Machine-learning estimates, not calculations

ML-estimated r2SCAN+rVV10 run on hexagonal Cr2AlC(0001)/pyrite-type PdAs2(100) finished: work of separation = 3.45 J/m²